Read every value below as a machine-learned estimate of what the stated method would give, not as a calculation or measurement. Some random noise has been added.

Based on ML-r2SCAN, the segregation energy (dopant energy at the best interface site minus that inside the semiconductor) for the W (bcc)/Ge(001) interface with substitutional P (remark: an idealized interface) is estimated at -1.56 eV.
Modelling the HfOs (relaxed from COD 1523505)/Si(110) interface with substitutional Sn on the Si site (remark: an idealized interface) with ML-r2SCAN, one finds that the segregation energy (dopant energy at the best interface site minus that inside the semiconductor) is about -0.4 eV.
Question: For Rh3Se8 (relaxed from COD 9008145) on Si(001) with the Ni interstitial at the interface (remark: an idealized interface), what is the interfacial segregation energy (energy at the preferred interface site, taking the semiconductor interior as zero) in ML-r2SCAN? Answer: -0.8 eV.
Applied to an interface between VSi2 and Ge(001) containing the Au interstitial (remark: an idealized interface), ML-r2SCAN gives the interfacial segregation energy as -3.2 eV.
Within ML-r2SCAN, the segregation energy per atom (most stable interface position minus a position inside the semiconductor) for O at an interstitial site sitting between the Mo3Ge (A15) film and the Ge(111) surface (remark: an idealized interface) comes to about -0.2 eV.
Checked the ML-r2SCAN interfacial segregation energy for the Be/SiGe(001) heterointerface hosting an interstitial Li atom (remark: an idealized interface) and got -0.5 eV.
Here the segregation energy per atom (most stable interface position minus a position inside the semiconductor) for an interface between amorphous SnO2 and Si(001) containing Al occupying one Si site (remark: an idealized interface; a learned potential made the glass) is given by ML-r2SCAN as -1.8 eV.
The ML-r2SCAN functional places the best-site segregation energy for S occupying one Si site at an interface site in the NiSi2/SiGe(001) stack (remark: an idealized interface) at -2.3 eV.
The ML-r2SCAN data give the bulk-to-interface segregation energy for an extra Au atom between lattice sites placed at the AuAl2-on-Si(001) interface (remark: an idealized interface) as -2.1 eV.
[ML-r2SCAN] The dopant segregation energy (best interface site relative to the semiconductor interior, negative if the interface is preferred) for Se on a host lattice site at an interface site in the Mo/Si(110) stack (remark: an idealized interface) is about -2.2 eV.
With the ML-r2SCAN functional, the best-site segregation energy (interface minus semiconductor interior) for an interstitial Mn atom in the interfacial region of WSi2/Ge(001) (remark: an idealized interface) works out to -2.37 eV.
Applied to the C_Si substitutional defect located at the SiGe(001)/Gd (hcp) boundary (remark: an idealized interface), ML-r2SCAN gives the interfacial segregation energy (energy at the preferred interface site, taking the semiconductor interior as zero) as -2.1 eV.
For reference, the ML-r2SCAN dopant segregation energy (best interface site relative to the semiconductor interior, negative if the interface is preferred) for one Pt atom in an interstitial position in the interfacial region of PdGa5/Si(110) (remark: an idealized interface) is about -3.2 eV.
The ML-r2SCAN functional places the interfacial dopant segregation energy for one Li atom in an interstitial position at the Si(111) face beneath a layer of Pt2Ga3 (remark: an idealized interface) at -0.8 eV.
